ML estimates for real and hypothetical materials (not simulated directly).

At the ML-r2SCAN level, non-crystalline Fe$_{0.57}$B$_{0.24}$La$_{0.19}$ (remark: a learned potential made the glass) shows a per-atom formation energy of 0.0 eV/atom. According to ML-r2SCAN, a (01$\bar{1}$1)-oriented surface of Mg$_{2}$Al$_{3}$Re$_{4}$Ni$_{7}$ intermetallic (P321, trigonal) has a surface formation energy of 2.2 J/m². According to ML-r2SCAN, manganese tin oxide (MnSnO$_{3}$) (Pnma, orthorhombic) has a valence-band hole effective mass of 5 m_0. At the ML-r2SCAN+U and HSE06 level, hafnium zinc oxide (HfZn$_{3}$O$_{8}$) (Cm, monoclinic) shows an ε$_{inf}$ of 3.4. At the ML-r2SCAN+rVV10 level, the (31-2) surface of Ba3Sr9Bi2Pd2Pt6 (C2/m) shows a surface formation energy of 0.7 J/m². At the ML-r2SCAN level, a (110)-oriented surface of manganese oxide (MnO) (Fm$\bar{3}$m, cubic) (from the bulk band edges) shows a valence band maximum below the vacuum level of 4.3 eV. According to ML-r2SCAN+D3, amorphous Ga42As14Si8S36 (remark: a learned potential made the glass) has a ΔE$_{form}$ of -0.5 eV/atom. At the ML-r2SCAN level, neutral $\mathrm{Vac_{O}}$ in strontium magnesium oxide (Sr$_{4}$MgO$_{5}$) (R$\bar{3}$m, rhombohedral) (O-rich limit) shows an E$_{f}$ of 6.7 eV. At the ML-r2SCAN level, Na$_{7}$O$_{24}$Si$_{4}$U$_{5}$ (P$\bar{1}$, triclinic) (calculated at 300 K) shows a lattice contribution to thermal conductivity in the isotopically pure limit of 1.5 W/(m K). According to ML-r2SCAN, As2TeSe2 (P21/c) has a bulk elastic modulus of 15 GPa. At the ML-r2SCAN level, largely disordered Au$_{3}$In in contact with hafnium oxide (remark: a learned potential made the glass; this method failed a lab check) shows an effective work function of 4.5 eV. At the ML-HSE06 level, BrC$_{14}$ClK$_{11}$NO (P$\bar{1}$, triclinic) shows an estimated band gap of 3.0 eV. At the ML-r2SCAN level, silicon boron zirconium oxynitride glass (Si$_{0.83}$B$_{0.12}$Zr$_{0.05}$O$_{0.649}$N$_{0.861}$) (remark: a learned potential made the glass) shows a static relative permittivity of 6.9. According to ML-r2SCAN+U, ordered Li$_{2}$HfW$_{0.125}$Mo$_{0.875}$O$_{6}$ (R3, rhombohedral) (remark: without LO-TO splitting) has a highest-frequency Γ mode without LO–TO splitting of 902 cm^-1. According to ML-r2SCAN, samarium nickel antimonide (SmNiSb$_{2}$) (P4/nmm, tetragonal) has a room-temperature resistivity of 47 μΩ-cm. According to ML-r2SCAN+rVV10 with HSE06 band edges, $\mathrm{B_{Bi}}$ in BBiTe$_{3}$ (Ccce, orthorhombic) (growth conditions most conducive to defect formation) (remark: further charges may be stable) has a formation energy with the Fermi level at midgap of 1.9 eV. According to ML-r2SCAN+rVV10 with HSE06 band edges, the sodium tantalate (120)/platinum (001) interface has an n-type barrier height of 1.0 eV. At the ML-r2SCAN level, a dilute La solute in Zr (P6$_{3}$/mmc, hexagonal) shows a solution energy relative to the elemental solute of 0.7 eV. At the ML-r2SCAN level, the (106) surface of AlTaO4 (I-4m2) shows a valence band maximum below the vacuum level of 7.4 eV. According to ML-HSE06, MnGe(AsO4)2 (C2) has a modulus of elasticity in shear of 29 GPa. At the ML-r2SCAN+rVV10 level, ordered Cs$_{0.25}$Na$_{0.75}$InTe$_{2}$ (P4/mcc, tetragonal) (remark: without LO-TO splitting) shows a highest-frequency Γ mode without LO–TO splitting of 208 cm^-1. At the ML-HSE06 level, a (10$\bar{1}$0)-oriented surface of sodium plutonium vanadium fluoride (NaPuVF$_{6}$) (P$\bar{3}$1c, trigonal) (from the bulk band edges) shows a valence band maximum below the vacuum level of 4.2 eV. At the ML-r2SCAN level, amorphous Si60Ru40 oxynitride with 30% N (remark: a learned potential made the glass) shows an estimated E$_{g}$ (with band tails) of 2.0 eV. According to ML-r2SCAN+rVV10, bilayer ZrTeSe (remark: this method failed a lab check) has a work of separation of 0.29 J/m². According to ML-r2SCAN+rVV10 with HSE06 band edges, $\mathrm{Mg_{i}}$ in Be$_{2}$MgSeTe$_{2}$ (P3m1, trigonal) (remark: further charges may be stable) has an ε(+/0) − E$_{v}$ of 2.2 eV. At the ML-HSE06 level, NaCd3(CO3)4 (R32) shows an estimated band gap of 0.0 eV. According to ML-r2SCAN, a Lu$_{5}$Si$_{3}$/germanium (111) Schottky junction has an interface energy of -0.1 J/m². At the ML-r2SCAN with HSE06 band edges level, a Sc$_{3}$Si$_{5}$/aluminum nitride (000$\bar{1}$) Schottky junction (remark: this method failed a lab check) shows an n-type barrier height of 1.8 eV. According to ML-r2SCAN+rVV10 with HSE06 band edges, Sb on Ge's site in Cu2CdGeTeSe3 (Cm) (in the growth that favours it most) (remark: further charges may be stable) has a formation energy with the Fermi level at midgap of 1.0 eV. At the ML-r2SCAN level, a chromium diphosphide/CdZnTe$_{2}$ (001) Schottky junction shows an interface energy of 1.3 J/m². According to ML-r2SCAN, a (110)-oriented surface of Ca$_{2}$Ga intermetallic (C2/m, monoclinic) has a WF of 2.6 eV. At the ML-HSE06+SOC level, the In$_{0.1875}$Al$_{0.3125}$Ga$_{0.5}$Sb/In$_{0.25}$Al$_{0.75}$As$_{0.75}$Sb$_{0.25}$ heterojunction, coherently strained to (001)-oriented InP (remark: this method failed a lab check) shows a conduction band offset of In$_{0.25}$Al$_{0.75}$As$_{0.75}$Sb$_{0.25}$ with respect to In$_{0.1875}$Al$_{0.3125}$Ga$_{0.5}$Sb of 0.0 eV.